## GaAs0.5P0.4375Sb0.0625/In0.25Al0.75As0.9375P0.0625 on In0.1875Al0.8125As(001)
ML-HSE06+SOC results
remark: this method failed a lab check
hole barrier from the first layer into the second: 0.45 eV

## In0.0625Ga0.9375As/In0.4375Ga0.5625P on GaAs0.875P0.125(001)
ML-HSE06+SOC results
remark: this method failed a lab check
hole barrier from the first layer into the second: 0.53 eV

## junction between In0.875Ga0.125As and InP on a (001) GaAs substrate
ML-HSE06+SOC results
remark: this method failed a lab check
hole barrier from the first layer into the second: 0.60 eV

## junction between InP and Al0.5Ga0.5Sb on a (001) InP substrate
ML-HSE06+SOC results
remark: this method failed a lab check
hole barrier from the first layer into the second: -1.09 eV

## In0.3125Al0.125Ga0.5625P0.4375Sb0.5625/Hg0.3125Zn0.6875Se on InP(001)
ML-HSE06+SOC results
remark: this method failed a lab check
hole barrier from the first layer into the second: 0.87 eV

## junction between Hg0.5Mg0.5Te and MgTe on a (001) CdTe substrate
ML-HSE06+SOC results
remark: this method failed a lab check
hole barrier from the first layer into the second: 0.61 eV

## junction between Al0.125Ga0.875As and Al0.4375Ga0.5625As0.5Sb0.5 on a (001) InP substrate
ML-HSE06+SOC results
remark: this method failed a lab check
hole barrier from the first layer into the second: -0.09 eV

## ZnSe/Zn0.6875Cd0.3125S on GaAs(001)
ML-HSE06+SOC results
remark: this method failed a lab check
hole barrier from the first layer into the second: 0.55 eV

## junction between In0.6875Al0.3125As and Al0.5Ga0.5As on a (001) InAs substrate
ML-HSE06+SOC results
remark: this method failed a lab check
hole barrier from the first layer into the second: -0.15 eV

## junction between In0.25Al0.75Sb and AlSb on a (001) InAs substrate
ML-HSE06+SOC results
remark: this method failed a lab check
hole barrier from the first layer into the second: 0.19 eV

## junction between Si0.03125Ge0.96875 and MgS0.9375Te0.0625 on a (001) Zn0.625Cd0.375Se substrate
ML-HSE06+SOC results
remark: this method failed a lab check
hole barrier from the first layer into the second: 2.33 eV

## junction between In0.8125Ga0.1875P and In0.25Al0.75As0.75P0.25 on a (001) In0.375Ga0.625As substrate
ML-HSE06+SOC results
remark: this method failed a lab check
hole barrier from the first layer into the second: -0.03 eV

## junction between InAs and In0.75Ga0.25As0.875Sb0.125 on a (001) InP substrate
ML-HSE06+SOC results
remark: this method failed a lab check
hole barrier from the first layer into the second: -0.11 eV

## junction between Si0.0625Ge0.9375 and Si on a (001) Si0.75Ge0.25 substrate
ML-HSE06+SOC results
remark: this method failed a lab check
hole barrier from the first layer into the second: 0.86 eV

## Cd0.4375Mg0.5625S0.25Se0.75/In0.5Ga0.5As on In0.5Al0.5As(001)
ML-HSE06+SOC results
remark: this method failed a lab check
hole barrier from the first layer into the second: -1.42 eV

## InP/AlAs on InP(001)
ML-HSE06+SOC results
remark: this method failed a lab check
hole barrier from the first layer into the second: -0.07 eV

## junction between Si0.46875Ge0.53125 and In0.75Al0.25P on a (001) Si0.5Ge0.5 substrate
ML-HSE06+SOC results
remark: this method failed a lab check
hole barrier from the first layer into the second: 0.54 eV

## ZnO/In0.25Ga0.75N on In0.0625Ga0.9375N(0001)
ML-HSE06+SOC results
remark: this method failed a lab check
hole barrier from the first layer into the second: -0.16 eV

## junction between Al0.125Ga0.875As and ZnS0.5Te0.5 on a (001) GaAs substrate
ML-HSE06+SOC results
remark: this method failed a lab check
hole barrier from the first layer into the second: 0.32 eV

## junction between InAs0.3125P0.6875 and In0.875Al0.125As on a (001) AlAs0.25Sb0.75 substrate
ML-HSE06+SOC results
remark: this method failed a lab check
hole barrier from the first layer into the second: -0.14 eV

## In0.5625Ga0.4375P/InP on GaAs(001)
ML-HSE06+SOC results
remark: this method failed a lab check
hole barrier from the first layer into the second: -0.16 eV

## junction between In0.125Al0.375Ga0.5As0.625P0.375 and In0.25Al0.0625Ga0.6875As0.75Sb0.25 on a (001) InP substrate
ML-HSE06+SOC results
remark: this method failed a lab check
hole barrier from the first layer into the second: -0.37 eV

## junction between Al0.25Ga0.75As and In0.125Ga0.875As on a (110) Ge substrate
ML-HSE06+SOC results
remark: this method failed a lab check
hole barrier from the first layer into the second: -0.21 eV

## junction between GaAs0.625Sb0.375 and In0.125Al0.875As0.625Sb0.375 on a (110) InP substrate
ML-HSE06+SOC results
remark: this method failed a lab check
hole barrier from the first layer into the second: 0.41 eV

## GaAs0.8125P0.1875/InP on InP(001)
ML-HSE06+SOC results
remark: this method failed a lab check
hole barrier from the first layer into the second: 0.58 eV

## Ge/Si0.8125Ge0.1875 on Si(001)
ML-HSE06+SOC results
remark: this method failed a lab check
hole barrier from the first layer into the second: 0.87 eV

## junction between In0.1875Al0.125Ga0.6875As and Al0.75Ga0.25As on a (110) GaAs substrate
ML-HSE06+SOC results
remark: this method failed a lab check
hole barrier from the first layer into the second: 0.46 eV

## junction between ZnSe0.6875Te0.3125 and In0.25Ga0.75As on a (001) GaAs substrate
ML-HSE06+SOC results
remark: this method failed a lab check
hole barrier from the first layer into the second: -0.42 eV

## junction between In0.1875Al0.125Ga0.6875As and Al0.5Ga0.5As0.6875P0.3125 on a (001) GaAs substrate
ML-HSE06+SOC results
remark: this method failed a lab check
hole barrier from the first layer into the second: 0.39 eV

## junction between CdSe0.25Te0.75 and Hg0.3125Cd0.6875Te on a (110) CdTe substrate
ML-HSE06+SOC results
remark: this method failed a lab check
hole barrier from the first layer into the second: -0.25 eV

## junction between Si0.03125Ge0.96875 and Si0.71875Ge0.28125 on a (001) GaAs substrate
ML-HSE06+SOC results
remark: this method failed a lab check
hole barrier from the first layer into the second: 0.44 eV

## junction between Si0.71875Ge0.28125 and In0.5Al0.5P on a (001) Si0.5Ge0.5 substrate
ML-HSE06+SOC results
remark: this method failed a lab check
hole barrier from the first layer into the second: 0.60 eV